## LiInMo3O8 in P3m1, #156, H interstitial (H_i)
ML-HSE06 results
remark: further charges may be stable
acceptor ionization energy (0/-): 2.4 eV

## wurtz-kesterite Ag2CdSnS4, N on the S site (N_S)
ML-DD-RSH-CAM results
remark: further charges may be stable
acceptor ionization energy (0/-): 1.1 eV

## Ag2W2O7 in P-1, #2, N on the O site (N_O)
ML-r2SCAN with HSE06 band edges results
remark: further charges may be stable
acceptor ionization energy (0/-): 0.9 eV

## Ag3Sc2Si3P6 in I-43m, #217, Sc vacancy defect (Vac_Sc)
ML-HSE06 results
remark: further charges may be stable
acceptor ionization energy (0/-): 0.0 eV

## ordered Ga0.5Al0.5N in P3m1, #156, Ga vacancy defect (Vac_Ga)
ML-HSE06 results
remark: further charges may be stable
acceptor ionization energy (0/-): 1.7 eV

## Y3MnO6 in P-1, #2, interstitial O (O_i)
ML-r2SCAN with HSE06 band edges results
remark: further charges may be stable
acceptor ionization energy (0/-): 1.3 eV

## RbGaCr2O8 in C2/m, #12, Ni on the Ga site (Ni_Ga)
ML-r2SCAN with HSE06 band edges results
remark: further charges may be stable
acceptor ionization energy (0/-): 1.9 eV

## BaAl2W8Se13S16 in R-3c, #167, Se vacancy defect (Vac_Se)
ML-r2SCAN+rVV10 with HSE06 band edges results
remark: further charges may be stable
acceptor ionization energy (0/-): 1.8 eV